Estimated by a model fitted to DFT

hexagonal ZrTe(10-10) covered by tetragonal YSi2(001) | surrogate r2SCAN+rVV10 | work of separation: 0.81 J/m^2